Estimates for ideal, clean interfaces

Within ML-r2SCAN+rVV10, NbAs$_2$(001) (C2/m) covered by Ti$_3$SiC$_2$(0001) (P6$_3$/mmc) is found to have a work of interfacial separation of 3.99 J/m².